Formula  Theory  Remark  Separation work [J m⁻²]
B2 ErMg(110) on chalcopyrite MgGeAs2(100)  ML-r2SCAN+rVV10  this method failed a lab check  2.23
hexagonal NiSb(10-10) on orthorhombic PbCl2(001)  ML-r2SCAN+rVV10  this method failed a lab check  0.35